None of the values below was calculated or measured; each is a machine-learned estimate of what the named method would yield. Some random noise has been added.

The short answer is that the ML-estimated r²SCAN work of separation (relaxed separated slabs minus the joined interface, per unit area, with the impurity on its preferred side) for cobalt monosilicide (110) (FeSi structure) covered first with 13.5 atoms/nm² of fluorine and then with gold(001) (remark: not checked against measurements) is 0.0 J/m^2.
Entry for the Mg2TeV complex in diamond cubic silicon (Fd-3m): ML-estimated HSE06 total complex binding energy (summed formation energies of the neutral constituents minus that of the neutral cluster) = 6.97 eV.
Our ML-estimated r²SCAN estimate of the relaxed separation work (lower of the values for leaving the impurity on the film or on the substrate) for a layer of nickel(111) on a substrate of magnesium gallate (001) (spinel structure) with a sheet density of 1.0e15 boron atoms per cm² sandwiched between them (remark: not checked against measurements) is 1.9 J/m^2.
Checked the ML-estimated r2SCAN+rVV10 separation energy per unit area (after relaxation, impurity kept on the side that minimizes the energy) for potassium(110) on dinickel silicide (100) (Co2Si structure) with hydrogen at an areal density of 8.5 nm^-2 where the two meet (remark: this method has passed no lab check, and failed one on pairs that react) and got 1.19 J/m^2.
Estimated work of separation for a film of strontium(111) on Al-ended vanadium aluminum carbide (0001) (211 MAX structure) with carbon at a coverage of 0.57 ML at the interface (remark: this method has passed no lab check, and failed one on pairs that react) (ML-estimated r2SCAN+rVV10): 1.86 J/m^2.
In the case of a complex of selenium incorporated on the nitrogen sublattice and carbon incorporated on the nitrogen sublattice in gallium nitride (GaN), the pair binding energy (positive if bound) for neutral defects from ML-estimated HSE06 is 3.2 eV.
Estimated neutral-interstitial binding energy for diamond-cubic germanium (Fd$\bar{3}$m) containing manganese at an interstitial site attached to a complex of one vacancy and two P on adjoining lattice sites (ML-estimated HSE06): 3.6 eV.
ML-estimated HSE06 predicts the binding energy E$_b$ (energy cost of separating the pair) for neutral defects for the silver-nitrogen pair (Ag$_{i}$–N$_{i}$) in Ge to be 1.3 eV.
The table lists the ML-estimated r²SCAN dopant segregation energy for tellurium at a site normally held by Si at the interface between erbium and silicon(110) (remark: an idealized interface) as -2.48 eV.
In this work, the pair binding energy (isolated defects minus complex) for neutral defects for the F$_\text{O}$-Pt$_\text{i}$ associate in cubic In$_{2}$O$_{3}$ at the ML-estimated HSE06 level is 0.36 eV.
The ML-estimated r²SCAN data give the interface segregation energy for an extra carbon atom between lattice sites placed at the scandium monogermanide-on-SiGe(110) interface (remark: an idealized interface) as -2.06 eV.
For the cerium(111)/molybdenum monoboride (110) (α-MoB structure) boundary decorated with aluminum at 4.0 atoms per nm² (remark: this method has passed no lab check, and failed one on pairs that react), the work of separation expected from ML-estimated r2SCAN+rVV10 is 3.54 J/m^2.
If you need the complex binding energy (neutral defects, energy released on pairing) for the Li-Cl pair (Li_Ca–Clᵢ) in cubic calcium fluoride, ML-estimated HSE06 gives 2.65 eV.
